Surrogate-model predictions

Task: estimate the ML-r2SCAN+rVV10 result for monoclinic MoO₂(101̄)/MgAl₂O₄(111) (remark: this method failed a lab check: work of separation).
Answer: W_sep 1.53 J m-2

Q: What does ML-r2SCAN+rVV10 give for DyH₂(111)/Ti(0001)?
A: The W_sep is 2.5 J m-2.